These notes report only estimates from a machine-learned model of what the named methods would give, not calculations or measurements. Some random noise has been added.

Q: What is the ML-estimated r2SCAN meta-GGA relaxed separation energy per unit area for Ir(001) on IrO<sub>2</sub>(110) (rutile type) with O at an areal density of 10.0 nm^-2 where the two meet (remark: not checked against measurements)? A: about 0.7 J m⁻².
Within the ML-estimated r2SCAN+rVV10 approximation, the relaxed work of separation (cost per unit area of detaching the film, with the impurity on the more favourable face) for Pt(001) on HfO<sub>2</sub>(-111) (baddeleyite structure) with an amount of F equivalent to 0.22 ML between them (remark: this method failed a lab check: a work of adhesion's change between two substrates) takes the value 1.7 J m⁻².
At the ML-estimated r2SCAN+rVV10 level, the relaxed work of adhesion for the In(101)/TaN(10-10) (tungsten carbide structure) stack with an amount of F equivalent to 0.83 ML between the layers (remark: this method has passed no lab check, and failed one on pairs that react) is 1.1 J m⁻².
According to ML-estimated r2SCAN+rVV10, the interfacial work of separation for Be(0001) on Nb-terminated NbB<sub>2</sub>(0001) (aluminium diboride type) with S impurities at 8.6e14 cm⁻² between them (remark: this method has passed no lab check, and failed one on pairs that react) equals about 0.5 J m⁻².
In the ML-estimated r2SCAN meta-GGA description of TiN(001) on LaPO<sub>4</sub>(010) (monazite type) with 0.39 ML of H where the two meet (remark: not checked against measurements), the impurity-modified work of separation is 0.2 J m⁻².
ML-estimated r2SCAN+rVV10 predicts the relaxed work of separation (impurity left on the energetically preferred surface) for a layer of W(110) on a substrate of ScB<sub>2</sub>(10-11) (aluminium diboride type) with a sheet density of 8.4e14 N atoms per cm² sandwiched between them (remark: this method has passed no lab check, and failed one on pairs that react) to be about 3.33 J m⁻².
If you need the relaxed film-substrate work of separation for Bi(0001) on MoN-terminated MoN(11-20) (δ-MoN type) with C at 7.2 atoms per nm² between them (remark: this method has passed no lab check, and failed one on pairs that react), ML-estimated r2SCAN+rVV10 gives about 0.7 J m⁻².
In this work, the relaxed separation energy per unit area for the Sn(100)/Mo<sub>2</sub>B(101) (CuAl2 type) interface after the addition of Mn at 5.8 atoms per nm² (remark: not checked against measurements) at the ML-estimated r2SCAN meta-GGA level is 2.6 J m⁻².
As for a film of Cu(001) on TaB(111) (CrB type) with a sheet density of 4.3e14 S atoms per cm² at the interface (remark: not checked against measurements), the relaxed film-substrate work of separation with ML-estimated r2SCAN meta-GGA comes out at 1.14 J m⁻².
Density functional theory with ML-estimated r2SCAN meta-GGA puts the relaxed separation energy per unit area for a film of Pt(001) on RuO<sub>2</sub>(110) (rutile type) with 2.0e14 atoms/cm² of Cl at the interface (remark: not checked against measurements) at about 0.91 J m⁻².
For the work of separation after relaxation of Sn(100)/Mo<sub>2</sub>N(101) (anti-anatase type) with 2.6 atoms of F per square nanometre between film and substrate (remark: not checked against measurements), ML-estimated r2SCAN meta-GGA yields 1.1 J m⁻².
When ZrO<sub>2</sub>(001) (tetragonal zirconia structure) covered first with 1.1e15 atoms/cm² of C and then with Y(0001) (remark: this method failed a lab check: a work of adhesion's change between two substrates) is treated with ML-estimated r2SCAN+rVV10, the work of separation after relaxation is 1.28 J m⁻².
If you need the work of separation (relaxed, with the impurity staying on whichever surface gives the lower energy) for Pb(111) on MgO(110) (rock salt type) with 6.7e14 C atoms per square centimetre trapped beneath the film (remark: this method failed a lab check: a work of adhesion's change between two substrates), ML-estimated r2SCAN+rVV10 gives 0.38 J m⁻².
The ML-estimated r2SCAN+rVV10 prediction for the relaxed interfacial work of separation of the Au(111)/Ta-terminated Ta<sub>2</sub>N(10-11) (ε-Fe2N type) junction incorporating H at 1.00 monolayer coverage (remark: this method has passed no lab check, and failed one on pairs that react) is 1.35 J m⁻².
For reference, the ML-estimated r2SCAN meta-GGA film-substrate work of separation (including relaxation, with the impurity remaining on the surface where it is more stable) for the Cr(110)/Na<sub>2</sub>O(111) (antifluorite type) interface after the addition of 4.8e14 atoms/cm² of N (remark: not checked against measurements) is about 0.4 J m⁻².
At the ML-estimated r2SCAN meta-GGA level, the relaxed separation energy per unit area for Nb(110) deposited over 8.0 Si atoms per square nanometre on NbO(110) (niobium monoxide type) (remark: not checked against measurements) is about 3.3 J m⁻².
Based on ML-estimated r2SCAN+rVV10, the work of separation after relaxation for an overlayer of Pt(111) on HfO<sub>2</sub>(001) (baddeleyite structure) with B at a dose of 1.2e15 cm^-2 at the buried interface (remark: this method failed a lab check: a work of adhesion's change between two substrates) is estimated at about 1.95 J m⁻².
System: TiN(001) on Mo<sub>5</sub>Si<sub>3</sub>(101) (W5Si3 type) with 1.2e15 atoms/cm² of Cl between them (remark: not checked against measurements); functional: ML-estimated r2SCAN meta-GGA; work of separation: 1.47 J m⁻².
